Estimated by a model fitted to DFT

Q: What does ML-predicted HSE06 give for a nearest-neighbor pair of a F interstitial and a B atom occupying a Hf site in monoclinic HfO2 (P21/c) (remark: shallow levels aren't counted)?
A: The ε(-2/-3) above the valence band maximum is 5.52 eV.

Q: What does estimated HSE06 give for an O vacancy beside substitutional S on the N sublattice in orthorhombic Si2N2O (remark: shallow levels aren't counted)?
A: The transition level for +3/+1 relative to the VBM is 0.57 eV.

Task: estimate the ML-HSE06 result for interstitial Cl next to an interstitial Ni atom in wurtzite GaN (P63mc) (remark: shallow levels aren't counted).
Answer: transition level for +1/0 relative to the VBM 2.39 eV

Task: estimate the ML-estimated HSE06 result for a complex of B on the Al site and N at an Al site in wurtzite AlN (remark: shallow levels aren't counted).
Answer: E(+2/+1) − E_VBM 1.3 eV